Machine-learning estimates, not calculations

{"compound": "cubic La(111)/hexagonal MoP(10-11)", "method": "surrogate r2SCAN+rVV10", "work of separation W_sep [J/m2]": 3.21}
{"compound": "cubic Ir(110)/cubic ZrRu(100)", "method": "surrogate r2SCAN+rVV10", "work of separation W_sep [J/m2]": 5.59}
{"compound": "tetragonal Ti₂N(110)/monoclinic Ir₄Si₅(100)", "method": "surrogate r2SCAN+rVV10", "work of separation W_sep [J/m2]": 4.31}
{"compound": "orthorhombic RuB₂(110)/cubic SrPd₂(100)", "method": "surrogate r2SCAN+rVV10", "work of separation W_sep [J/m2]": 2.94}